Approximate values: calculated results with some random noise added.

Density functional theory with approximate hybrid DFT (HSE06) puts the E_seg (from bulk Si) for an interstitial O atom at the Si0.75Ge0.25-on-Si(001) interface (1.69 x 10^14 cm^-2) (remark: the alloy is an ordered stand-in; a nearly equal site gives another shift) at about -0.1 eV.
[approximate DFT (r2SCAN)] The E_seg (from bulk Si) for Sb in place of Ge or Si at the interface of Si0.5Ge0.5 on Si(110) (1.19×10¹⁴ per cm²) (remark: the alloy is an ordered stand-in) is about 0.0 eV.
The approximate DFT (r2SCAN) prediction for the E_seg (from bulk Ge) of F as an interstitial at the interface of Ge on Si(001) (0.84×10¹⁴ per cm²) is -0.1 eV.
When Li as an interstitial at the interface of Ge on Si0.25Ge0.75(001) (0.79×10¹⁴ per cm²) (remark: the alloy is an ordered stand-in) is treated with approximate DFT (r2SCAN), the ΔE_seg (Si0.25Ge0.75 bulk → interface) is 0.1 eV.
According to approximate DFT (r2SCAN), the E_seg (from bulk Si) for an interstitial O atom at the GaP-on-Si(001) interface (1.69 x 10^14 cm^-2) equals -0.2 eV.
Checked the approximate DFT (r2SCAN) ΔE_seg (In0.5Ga0.5As bulk → interface) for interstitial F at the In0.5Al0.5As/In0.5Ga0.5As(001) interface (0.72 x 10^14 cm^-2) and got about -0.54 eV.
The predicted ΔE_seg (AlAs bulk → interface) for Fe in place of Al or Ga at the interface of AlAs on GaAs(001) (1.56×10¹⁴ per cm²), using approximate hybrid DFT (HSE06), is about 0.0 eV.
Turning to Cd in place of Al or Ga at the interface of Al0.25Ga0.75As on GaAs(001) (1.56×10¹⁴ per cm²), the approximate DFT (r2SCAN) ΔE_seg (Al0.25Ga0.75As bulk → interface) amounts to about -0.1 eV.
In the case of an interstitial O atom at the Si0.5Ge0.5-on-Ge(001) interface (0.78 x 10^14 cm^-2) (remark: the alloy is an ordered stand-in), the ΔE_seg (Si0.5Ge0.5 bulk → interface) from approximate DFT (r2SCAN) is 0.03 eV.
We report the approximate DFT (r2SCAN) E_seg (from bulk Si) for Li as an interstitial at the interface of Si0.5Ge0.5 on Si(110) (1.19×10¹⁴ per cm²) (remark: the alloy is an ordered stand-in) as about -0.10 eV.
Next is interstitial Cu at the AlAs/GaAs(001) interface (0.78 x 10^14 cm^-2), where approximate DFT (r2SCAN) puts the ΔE_seg (AlAs bulk → interface) at -0.04 eV.
In the case of Mg replacing Ge or Si at the interface between Ge and the Si(111) substrate (1.95 x 10^14 cm^-2), the E_seg (from bulk Ge) from approximate hybrid DFT (HSE06) is about 0.03 eV.
Within the approximate DFT (r2SCAN) approximation, the ΔE_seg (GaAs bulk → interface) for tin sitting on aluminum or gallium sites where the AlAs layer meets the underlying GaAs(001) (1.56 x 10^14 cm^-2) takes the value 0.0 eV.
Evaluating the ΔE_seg (GaSb bulk → interface) for interfacial Sb-site C in the InAs/GaSb(001) heterostructure (1.33 x 10^14 cm^-2) with approximate DFT (r2SCAN) gives -0.1 eV.
Question: For Si in place of Ga or In at the interface of In0.5Ga0.5P on GaAs(001) (1.56×10¹⁴ per cm²), what is the ΔE_seg (In0.5Ga0.5P bulk → interface) in approximate DFT (r2SCAN)? Answer: 0.16 eV.
The ΔE_seg (GaN bulk → interface) for interfacial N-site S in the In0.25Ga0.75N/GaN(0001) heterostructure (2.85 x 10^14 cm^-2), according to approximate hybrid DFT (HSE06), is about -0.48 eV.
